Estimates from a network trained on simulations for possibly hypothetical materials.

ML-r²SCAN predicts that SnLa3LiS7 (No. 173) (remark: without LO-TO splitting) has a highest phonon wavenumber at q = 0 (without LO–TO splitting) of 407 cm^-1.

ML-r²SCAN predicts that Ta3In2SnO11 (I4/mmm) (remark: without LO-TO splitting) has a highest phonon wavenumber at q = 0 (without LO–TO splitting) of 848 cm^-1.

ML-r²SCAN gives YNd3O6 (No. 36) (remark: without LO-TO splitting) a highest phonon wavenumber at q = 0 (without LO–TO splitting) of 580 cm^-1.

ML-r2SCAN+rVV10 gives In3Ag3Hg2Te4S4 (P-1) (remark: without LO-TO splitting) a highest phonon wavenumber at q = 0 (without LO–TO splitting) of 310 cm^-1.

ML-HSEsol predicts that ordered CaZnTe0.5Se1.5 (No. 5) (remark: without LO-TO splitting) has a highest phonon wavenumber at q = 0 (without LO–TO splitting) of 242 cm^-1.

ML-r²SCAN predicts that Y2CaTe6 (No. 150) (remark: without LO-TO splitting) has a highest phonon wavenumber at q = 0 (without LO–TO splitting) of 194 cm^-1.

ML-PBEsol+U gives IrCaBa3O6 (No. 167) (remark: without LO-TO splitting) a highest phonon wavenumber at q = 0 (without LO–TO splitting) of 574 cm^-1.

ML-r²SCAN gives ordered KMg0.5Zn0.5F3 (No. 225) (remark: without LO-TO splitting) a highest phonon wavenumber at q = 0 (without LO–TO splitting) of 522 cm^-1.